AlNi2Co7 (space group P4/mmm)
functional: ML-r²SCAN
cohesive energy with spin-orbit coupling: 4.6 eV/atom

VAt4AuF3 (space group I-4)
functional: ML-r²SCAN+rVV10
isochoric specific heat at 298 K: 0.19 J/(g K)

AlC4PH12Br4 (space group F-43m)
functional: ML-r²SCAN+rVV10 shifted to the HSE06 gap
refractive index at 589 nm: 1.7

NdOF (space group F-43m)
functional: ML-r²SCAN+rVV10 and HSE06
ionic permittivity: 9

SnTeF4 (space group Pnc2)
functional: ML-r²SCAN
electron mass (along c): 1.3 m_e

Cu2Hf (space group Imma)
functional: ML-r²SCAN
resistivity times mean free path: 12 ×10⁻¹⁶ Ω m²

Cr4GaSb3 (space group P63/mmc)
functional: ML-r²SCAN
volume: 20 Å³/atom

Fr2BaIn3P2O10 (space group R-3m)
functional: ML-DD-r²SCANH with spin-orbit coupling
excess of the least direct gap over the band gap by DD-r2SCANH: 0.18 eV

ScLiCs2F6 (space group R-3m)
functional: ML-r²SCAN
vibrational free energy (1000 K): -349 meV/atom

Fe3Pt2Pd2 (space group Cmmm)
functional: ML-r²SCAN
permittivity at 633 nm (ε2): 28

CoZr2P (space group P21/m)
functional: ML-r²SCAN
mean sound speed: 4.0 km/s

Zn3BeTe4 (space group P-43m), neutral beryllium-site vacancy, beryllium chemical potential at its upper limit
functional: ML-r²SCAN+rVV10
unrelaxed formation energy: 2.4 eV

Sn2TiHfO8 (space group P-1)
functional: ML-r²SCAN, of the electrons alone, at long wavelengths
refractive index: 2.2

tetragonal AlInAs2(100) [zincblende (110)] on top of rhombohedral La2GeI2(0001)
functional: ML-r²SCAN+rVV10
shortest distance across: 3.6 Å

AcAsP4 (space group P21/m), temperature: 300 K
functional: ML-r²SCAN
lattice thermal conductivity: 4 W/(m K)

AlRu2Mg3 (space group P4/mmm)
functional: ML-r²SCAN
reflectance (550 nm): 53 %